Note: every value here is a machine-learned estimate of the named method's result; none was calculated or measured. Some random noise has been added.

Based on estimated r2SCAN, the segregation energy (dopant energy at the best interface site minus that inside the semiconductor) for interstitial Cl at the interface between Co (hcp) and Si(001) (remark: an idealized interface) is estimated at about -2.8 eV.
Within estimated HSE06, the defect-pair binding energy (all species neutral, positive for attraction) for the nearest-neighbour configuration of an interstitial Pd atom and O at an interstitial site in GaN comes to 2.66 eV.
Method: estimated HSE06; property: defect-defect binding energy; structure: Ba on the Hf sublattice adjacent to the F-on-O substitution in polar orthorhombic HfO2 (remark: all defects neutral); value: about 5.6 eV.
What does estimated HSE06 give for the binding energy (cost of moving the two defects far apart, all species neutral) of As on the Si sublattice next to a single W atom replacing Ge in SiGe, ordered as zinc blende (the real alloy is random)? 1.3 eV.
For the Cu(001)/aluminium diboride-type MgB2(10-11) interface after the addition of 13.6 Zr atoms per square nanometre (remark: not checked against measurements), the work of separation (relaxed separated slabs minus the joined interface, per unit area, with the impurity on its preferred side) expected from estimated r2SCAN is 3.0 J/m2.
The value we adopt for the estimated HSE06 interstitial-to-cluster binding energy of Si containing interstitial Ru attached to a vacancy with two Be on neighbouring lattice sites (remark: all defects neutral) is about 2.5 eV.
Modelling the interface between Cu(111) and β-gallia-type Ga2O3(100) containing H at a coverage of 0.60 ML (remark: not checked against measurements) with estimated r2SCAN, one finds that the relaxed work of separation (cost per unit area of detaching the film, with the impurity on the more favourable face) is about 0.1 J/m2.
Method: estimated HSE06; property: binding energy (separated minus paired, all defects neutral); structure: C at a site normally held by Sb and an interstitial Hf atom side by side in GaSb (F-43m); value: 1.0 eV.
System: Ti at an interstitial site in the interfacial region of CoSi2 (fluorite type)/Ge(001) (remark: an idealized interface); functional: estimated r2SCAN; interface segregation energy: -3.6 eV.
In the case of Ag at an interstitial site at the ScSi (CrB type)/SiGe(110) interface (remark: an idealized interface), the minimum segregation energy (interface minus semiconductor interior, at the most favourable site) from estimated r2SCAN is about -2.68 eV.
The estimated r2SCAN+rVV10 prediction for the separation energy per unit area (after relaxation, impurity kept on the side that minimizes the energy) of the K(110)/molybdenum disilicide-type WSi2(001) junction incorporating 7.3 H atoms per square nanometre (remark: this method has passed no lab check, and failed one on pairs that react) is 1.3 J/m2.
Estimated HSE06 predicts the neutral complex binding energy for a complex of one Zr atom in place of a host B atom and a single Se atom replacing N at nearest-neighbour separation in BN (F-43m) to be about -0.4 eV.
Checked the estimated r2SCAN dopant segregation energy (positive if the dopant prefers the semiconductor interior to every interface site) for the PdSn3/Si(110) interface with Be substituting for Si (remark: an idealized interface) and got about -1.06 eV.
We consider the Pd(111)/MgAl2O4(001) (spinel structure) junction incorporating 8.4 atoms of B per square nanometre (remark: not checked against measurements), for which the estimated r2SCAN interfacial work of separation (both surfaces relaxed, impurity retained by the one that binds it more strongly) is 0.3 J/m2.
